According to ML-r2SCAN+rVV10, TaN(10-10) (P-6m2) on top of Ag3PS4(100), lattice match 2 (remark: this method failed a lab check) has an interface separation energy of 0.50 J/m². At the ML-r2SCAN+rVV10 level, Si(100) on top of ZrSiO4(110) (remark: this method failed a lab check) shows an interface separation energy of 1.01 J/m². At the ML-r2SCAN+rVV10 level, Co2MnSn(110) on top of LiO(10-10) (remark: this method failed a lab check) shows an interface separation energy of 1.50 J/m². At the ML-r2SCAN+rVV10 level, VIr3(110) on top of Cu(111) (remark: this method failed a lab check) shows an interface separation energy of 3.93 J/m². At the ML-r2SCAN+rVV10 level, Cu2ZnGeSe4(001) on top of triclinic HfZrO4(001) [baddeleyite (001)], lattice match 2 (remark: this method failed a lab check) shows an interface separation energy of 0.70 J/m². According to ML-r2SCAN+rVV10, Pm-3m AuZn(111) on P63/mmc La(0001) (remark: this method failed a lab check) has an interface separation energy of 2.92 J/m². At the ML-r2SCAN+rVV10 level, Ia-3 Lu2O3(110) on I4/mcm Ba3TiS5(001), fit 2 (remark: this method failed a lab check) shows an interface separation energy of 0.96 J/m². At the ML-r2SCAN+rVV10 level, Pm-3m Mg3NF3(100) on P-43m Cu3NbSe4(100) (remark: this method failed a lab check) shows an interface separation energy of 0.84 J/m². According to ML-r2SCAN+rVV10, Im-3m Ta(110) on F-43m TiPtSn(100) (remark: this method failed a lab check) has an interface separation energy of 3.56 J/m². At the ML-r2SCAN+rVV10 level, RuSb2(010) on top of AlSb(111)B (remark: this method failed a lab check) shows an interface separation energy of 1.32 J/m². At the ML-r2SCAN+rVV10 level, Fm-3m Ir2P(100) on Pnma NiSi(001) (remark: this method failed a lab check) shows an interface separation energy of 5.16 J/m². At the ML-r2SCAN+rVV10 level, Co2FeGa(111) on top of 4H SiC(10-10) (remark: this method failed a lab check) shows an interface separation energy of 3.86 J/m². According to ML-r2SCAN+rVV10, P63/mmc TiSe(10-10) on P3221 SiO2(01-11) (remark: this method failed a lab check) has an interface separation energy of 1.12 J/m². At the ML-r2SCAN+rVV10 level, YF3(111) on top of SrHfO3(010) (remark: this method failed a lab check) shows an interface separation energy of 1.59 J/m². At the ML-r2SCAN+rVV10 level, Th(100) on top of ZnO(10-10) (remark: this method failed a lab check) shows an interface separation energy of 2.64 J/m². At the ML-r2SCAN+rVV10 level, Im-3m Li(100) on R-3m B6P(10-11) (remark: this method failed a lab check) shows an interface separation energy of 2.75 J/m². At the ML-r2SCAN+rVV10 level, I41/amd SrCu2O2(100) on P42/mnm MgF2(101) (remark: this method failed a lab check) shows an interface separation energy of 0.80 J/m². At the ML-r2SCAN+rVV10 level, KPrO2(10-14) on top of HfN(100) (remark: this method failed a lab check) shows an interface separation energy of 1.21 J/m². At the ML-r2SCAN+rVV10 level, MgGeAs2(100) on top of Ag2SeO4(001) (remark: this method failed a lab check) shows an interface separation energy of 1.49 J/m². According to ML-r2SCAN+rVV10, BaF2(110) on top of AlAs(110) (remark: this method failed a lab check) has an interface separation energy of 1.02 J/m². At the ML-r2SCAN+rVV10 level, GaSb(110) on top of Sr3SnO(100) (remark: this method failed a lab check) shows an interface separation energy of 1.26 J/m². According to ML-r2SCAN+rVV10, Ba3P4(110) on top of Ta2Ni(101) (remark: this method failed a lab check) has an interface separation energy of 2.76 J/m². According to ML-r2SCAN+rVV10, tetragonal BaTiO3(100) on top of SrNb4O6(001), lattice match 2 (remark: this method failed a lab check) has an interface separation energy of 2.60 J/m². At the ML-r2SCAN+rVV10 level, cubic CdSe(111)A on top of SnF4(001) (remark: this method failed a lab check) shows an interface separation energy of 0.41 J/m².